Surrogate-model predictions

ML-predicted r2SCAN+rVV10 predicts that a HfSiS(001) (P4/nmm)/TaN(11-20) (P-6m2) stack has an ideal work of separation (W_sep) of 1.6 J m-2.
ML-predicted r2SCAN+rVV10 predicts that a SrMg2As2(0001) (P-3m1)/HfSe2(0001) (P-3m1) stack has an ideal work of separation (W_sep) of 0.5 J m-2.